Estimates for ideal, clean interfaces

| Formula | Method | Remark | Work of separation [J/m²] |
|---|---|---|---|
| hexagonal Hf(0001)/CsCl-type NdCd(100) | surrogate r2SCAN+rVV10 | - | 2.6 |
| Pm-3m AuZn(100) on P4/mbm YB4(001) | surrogate r2SCAN+rVV10 | - | 3 |
| δ-NbN(100)/rhombohedral Sb2Te2Se(0001) | surrogate r2SCAN+rVV10 | this method failed a lab check: work of separation | 0.7 |
| cubic Ge(110)/rhombohedral KYS2(0001) | surrogate r2SCAN+rVV10 | - | 0.2 |
| cubic ZrRu(110)/cubic ScAl3(110) | surrogate r2SCAN+rVV10 | - | 3.3 |
| Fe(110)–B-terminated ScB2(0001) interface | surrogate r2SCAN+rVV10 | this method has passed no lab check, and failed one on pairs that react | 5.5 |
| Pm-3m Cu3Au(100) on Pmc21 AlGaN2(100) [wurtzite (11-20)] | surrogate r2SCAN+rVV10 | this method failed a lab check: work of separation | 2.1 |
| tetragonal PtS(112)/wurtzite-derived Zn2PN3(100) | surrogate r2SCAN+rVV10 | - | 1 |
| CsCl-type TbZn(100)/monoclinic Ca3V2O8(11-2) | surrogate r2SCAN+rVV10 | this method failed a lab check: work of separation | 1.9 |
| cubic KMgF3(100)/tetragonal SrHCl(001) | surrogate r2SCAN+rVV10 | - | 0.5 |
| cubic YB6(110)/cubic GaAs(110) | surrogate r2SCAN+rVV10 | this method failed a lab check: work of separation | 1.6 |
| hexagonal MnAs(10-10)/hexagonal Tc(10-11) | surrogate r2SCAN+rVV10 | - | 3.1 |
| monoclinic TaSb2(10-1)/ε-GaSe(0001) | surrogate r2SCAN+rVV10 | this method failed a lab check: work of separation | 0.2 |
| P4/mmm NbIr(101) on P63/mmc Er(10-11) | surrogate r2SCAN+rVV10 | - | 3.6 |
| hexagonal Pd2Si(10-10)/scheelite CaWO4(101) | surrogate r2SCAN+rVV10 | this method failed a lab check: work of separation | 0.7 |
| cubic YB12(110)/orthorhombic ZnSiN2(010) | surrogate r2SCAN+rVV10 | this method failed a lab check: work of separation | 3.3 |
| hexagonal Sc5Ge3(0001)/trigonal Li2CeP2(0001) | surrogate r2SCAN+rVV10 | this method failed a lab check: work of separation | 1.5 |
| bcc Na(110)/orthorhombic Pd2B(010) | surrogate r2SCAN+rVV10 | - | 1.7 |
| rock-salt PaAs(100)/hexagonal WC(11-20) | surrogate r2SCAN+rVV10 | - | 3.3 |
| Fm-3m Ag(100) on P63/mmc Sr(10-11) | surrogate r2SCAN+rVV10 | - | 1.5 |
| CsCl-type HoHg(110)/cubic YB12(110) | surrogate r2SCAN+rVV10 | - | 3.2 |
| orthorhombic HfSi(001)/α-Ti2Se(110) | surrogate r2SCAN+rVV10 | - | 3 |
| AgMg(110)–CdF2(111) interface | surrogate r2SCAN+rVV10 | this method failed a lab check: a work of adhesion's change between two substrates | 1.5 |
| P6322 Ni3N(0001) on F-43m CdTe(111)A | surrogate r2SCAN+rVV10 | this method failed a lab check: work of separation | 1.8 |